Machine-learning estimates, not calculations

surrogate r²SCAN+rVV10 gives orthorhombic zinc silicon nitride (010) on rhombohedral gallium oxide (01-12) a work of separation of 3.26 J/m^2.

surrogate r²SCAN+rVV10 predicts that antifluorite diiridium phosphide (100) on gallium selenide (0001) (P6₃/mmc) (remark: this method failed a lab check: work of separation) has a work of separation of 1.2 J/m^2.

surrogate r²SCAN+rVV10 gives Fd-3m Pd13Te3(111) on Pm-3m YbHg(111) a work of separation of 3.16 J/m^2.

surrogate r²SCAN+rVV10 gives fluorite-type nickel disilicide (111) on hexagonal Mo₂GaC(0001) a work of separation of 4.23 J/m^2.

surrogate r²SCAN+rVV10 gives tetragonal zirconia(001) on cubic boron nitride (110) a work of separation of 2.76 J/m^2.

surrogate r²SCAN+rVV10 gives tetragonal tin(110) on orthorhombic Ir₂Si(010) a work of separation of 2.65 J/m^2.

surrogate r²SCAN+rVV10 gives B2 TiTc(100) on λ-NdBO₃(101) (remark: this method failed a lab check: work of separation) a work of separation of 1.28 J/m^2.

surrogate r²SCAN+rVV10 predicts that α-Pt₂Si(101) on CdSb-type zinc monoarsenide (001) (remark: this method failed a lab check: work of separation) has a work of separation of 1.78 J/m^2.

surrogate r²SCAN+rVV10 predicts that bct protactinium(101) on chalcopyrite silver indium telluride (110) (remark: this method failed a lab check: work of separation) has a work of separation of 2.05 J/m^2.

surrogate r²SCAN+rVV10 predicts that orthorhombic Ir₃Si₄(100) on orthorhombic SrNbO₃(010) has a work of separation of 2.18 J/m^2.

surrogate r²SCAN+rVV10 gives orthorhombic Ta₅B₆(010) on L12 NbIr₃(110) a work of separation of 6.05 J/m^2.

surrogate r²SCAN+rVV10 predicts that P-6m2 WC(11-20) on Pm-3m RbGeI3(110) (remark: this method failed a lab check: work of separation) has a work of separation of 1.19 J/m^2.

surrogate r²SCAN+rVV10 predicts that tetragonal yttrium disilicide (103) on hexagonal Ta₂AlC(0001) has a work of separation of 3.96 J/m^2.

surrogate r²SCAN+rVV10 gives P6/mmm ThIr5(0001) on P-3m1 Mg3Sb2(10-11) (remark: this method failed a lab check: work of separation) a work of separation of 3.03 J/m^2.

surrogate r²SCAN+rVV10 gives orthorhombic dicobalt silicide (001) on tetragonal tungsten disilicide (001) a work of separation of 4.02 J/m^2.

surrogate r²SCAN+rVV10 gives palladium(111) deposited on anti-CdI2-structured diniobium carbide (01−11) (remark: this method has passed no lab check, and failed one on pairs that react) a work of separation of 4.26 J/m^2.